Compound	Space group	Case	Theory	Remark	Result
FeK₃Mo₂O₉	Cmcm, no. 63	K_Mo center	ML-r2SCAN with HSE06 band edges	further charges may be stable	charge-state transition level (0/-1) referenced to the VBM 2.1 eV
O₇P₂W	Pa-3, no. 205	neutral V_W center, W-rich chemical potentials	ML-r2SCAN meta-GGA	-	E_f 7.3 eV
junction between GaSb and In₀.₅₆₂₅Al₀.₄₃₇₅As (substrate: GaAs₀.₃₁₂₅Sb₀.₆₈₇₅(001))	-	-	ML-HSE06 + SOC	this method failed a lab check	conduction band offset Ec(second layer) − Ec(first layer) -0.5 eV
amorphous B₂₂P₁₈Si₆₀	-	-	ML-r2SCAN meta-GGA	a learned potential made the glass; the modulus is about 15% above a fully relaxed glass's	elastic modulus (E) 99 GPa
film of ScSi on O-terminated diamond(001)	-	-	ML-r2SCAN with HSE06 band edges	this method failed a lab check	Schottky barrier to the conduction band 3.3 eV
fcc rhodium	-	dilute solid solution of niobium	ML-r2SCAN meta-GGA	-	E_sol relative to the pure solute element -2.0 eV
K2Fe(WO4)2·6H2O	P21/c	(10-2) surface	ML-r2SCAN+U	-	surface energy γ 0.3 J m-2
Ga₄S₇Sn	Pc, no. 7	Sb_Sn center	ML-r2SCAN with HSE06 band edges	further charges may be stable	charge-state transition level (+1/0) referenced to the VBM 2.2 eV